NiGeTe (P21/c) / ML-r2SCAN+rVV10 / shear modulus: 56 GPa
Ta6N5 (Pmmm) / ML-DFT-r2SCAN / shear modulus: 176 GPa
K3Fe3Cu2O11 (#46) / ML-DFT-r2SCAN / shear modulus: 45 GPa
Fe2O(AsO4) (#62) / ML-r2SCAN+U / shear modulus: 50 GPa
Y2AuIn (#123) / ML-DFT-r2SCAN / shear modulus: 31 GPa
ordered LiW2S4I1.5Br3.5 (#2) / ML-r2SCAN+rVV10 / shear modulus: 8 GPa
BaLaBi (#139) / ML-r2SCAN+rVV10 / shear modulus: 18 GPa
Y3RuSb4 (#57) / ML-r2SCAN+rVV10 / shear modulus: 39 GPa
NaTlTe2 (#187) / ML-DFT-r2SCAN / shear modulus: 9 GPa
ordered DySi1.2Ge1.8Pd (#107) / ML-DFT-r2SCAN / shear modulus: 43 GPa
NiGa8Sn3 (#63) / ML-DFT-r2SCAN / shear modulus: 18 GPa
Sr2CoHfO6 (#225) / ML-DFT-r2SCAN / shear modulus: 106 GPa
Ca5In3Fe5Pb2 (#14) / ML-DFT-r2SCAN / shear modulus: 27 GPa
ScIrV2 (#71) / ML-DFT-r2SCAN / shear modulus: 77 GPa
TbZn2Ga2 (#139) / ML-DFT-r2SCAN / shear modulus: 55 GPa
Ba2ThO4 (#1) / ML-DFT-PBEsol / shear modulus: 32 GPa